| Compound | Space group | Functional | Electron m* (∥ c) [m₀] |
|---|---|---|---|
| SrBiCrTcO6 | R3 | ML-DFT (r2SCAN) | 2.35 |
| hexagonal INa₃Te₂ | P6₃/mmc | ML-r2SCAN+rVV10 | 0.33 |
| rhombohedral Ac₃BiSe₃ | R3c | ML-DFT (r2SCAN) | 0.39 |
| hexagonal H₁₂I₂Sr₇ | P6̄ | ML-DFT (r2SCAN) | 1.81 |
| orthorhombic As₃InTe | Pnma | ML-DFT (r2SCAN) | 0.58 |
| monoclinic CdF₇NaW | Cc | ML-r2SCAN+U | 4.4 |
| tetragonal CsF₂ | I4/mmm | ML-DFT (r2SCAN) | 11.2 |
| K6SnBr8 | R-3 | ML-r2SCAN+rVV10 | 2.30 |